Machine-learning estimates, not calculations

Q: What does surrogate r2SCAN+rVV10 give for Sc(0001) on Li2SiO3(100) (lithium metasilicate structure) (remark: this method failed a lab check: a work of adhesion's change between two substrates)?
A: The work of separation W_sep is 1.12 J/m^2.

Q: What does surrogate r2SCAN+rVV10 give for TaNi3 (001) (Pmmn) on a TlAgTe (001) (Pnma) substrate (remark: this method failed a lab check: work of separation)?
A: The work of separation W_sep is 2.06 J/m^2.

Task: estimate the surrogate r2SCAN+rVV10 result for P63mc MoN(10-10) on Pnnm PtGe2(010).
Answer: work of separation W_sep 2.61 J/m^2

Task: estimate the surrogate r2SCAN+rVV10 result for VNi3 (101) (I4/mmm) on a NiSb (0001) (P6_3/mmc) substrate.
Answer: work of separation W_sep 4.49 J/m^2

Task: estimate the surrogate r2SCAN+rVV10 result for NdCd (111) (Pm-3m) on a TbMg (111) (Pm-3m) substrate.
Answer: work of separation W_sep 2.41 J/m^2

Task: estimate the surrogate r2SCAN+rVV10 result for Fm-3m Pt(111) on Fm-3m Cs2SnCl6(100) (remark: this method failed a lab check: work of separation).
Answer: work of separation W_sep 0.34 J/m^2

Q: What does surrogate r2SCAN+rVV10 give for Pm-3m SrMnO3(110) on I4mm BaSrTi2O6(100) [perovskite (110)]?
A: The work of separation W_sep is 2.2 J/m^2.

Task: estimate the surrogate r2SCAN+rVV10 result for Pnma Nb2C(100) on I4/mcm W5Si3(100).
Answer: work of separation W_sep 3.3 J/m^2

Task: estimate the surrogate r2SCAN+rVV10 result for Ta2C (0001) (P-3m1) on an YMg (111) (Pm-3m) substrate.
Answer: work of separation W_sep 2.85 J/m^2

Task: estimate the surrogate r2SCAN+rVV10 result for P63/mmc NiSb(10-10) on F-43m CdSe(110) (remark: this method failed a lab check: work of separation).
Answer: work of separation W_sep 0.47 J/m^2

Task: estimate the surrogate r2SCAN+rVV10 result for Ar (100) (Fm-3m) on a Ba2SnO4 (001) (I4/mmm) substrate.
Answer: work of separation W_sep 0.12 J/m^2

Task: estimate the surrogate r2SCAN+rVV10 result for MnIr (101) (P4/mmm) on a Th (100) (Fm-3m) substrate.
Answer: work of separation W_sep 3.29 J/m^2

Task: estimate the surrogate r2SCAN+rVV10 result for CaMg2Bi2 (0001) (P-3m1) on a Nd2O2S (0001) (P-3m1) substrate.
Answer: work of separation W_sep 0.87 J/m^2

Q: What does surrogate r2SCAN+rVV10 give for LaPd3 (100) (Pm-3m) on a MoO2 (100) (P4_2/mnm) substrate?
A: The work of separation W_sep is 2.02 J/m^2.

Q: What does surrogate r2SCAN+rVV10 give for CuAl (001) (C2/m) on an Ir3Ge7 (100) (Im-3m) substrate?
A: The work of separation W_sep is 2.59 J/m^2.

Task: estimate the surrogate r2SCAN+rVV10 result for P-3m1 Ge2As2Te5(0001) on Fm-3m NaBr(100).
Answer: work of separation W_sep 0.21 J/m^2